Output of a DFT surrogate for materials that may not exist

- ScIrZn$_{2}$ [Pmmn]: ML-r2SCAN S-wave velocity V$_{S}$ 2.13 km/s